Machine-learning estimates, not calculations

Q: What does estimated r2SCAN+rVV10 give for Nb6C5(110) [C2/m] on YbSi2(11-20) [P6/mmm]?
A: The work per unit area to separate the interface into two free surfaces is 2.4 J m⁻².